compound  space group  system  functional  remark  result
Ba11Y12O35  P63/mmc  -  ML-HSEsol  -  ε_s 20.1
monoclinic Fe6OF11  P21/c  absolute temperature 300 K  ML-r²SCAN+U  -  lattice thermal conductivity without isotope scattering 4.5 W/(m·K)
monoclinic copper mercury indium sulfide (Cu2HgIn2S5)  Cm  aluminum dopant on an indium site (Al_In)  ML-HSE06 hybrid DFT  further charges may be stable  (+/0) level relative to the valence band maximum 0.01 eV
LaV/a-HfO2 interface  -  -  ML-r2SCAN meta-GGA  a learned potential made the glass  work of adhesion W_ad for rigid separation 3.10 J/m²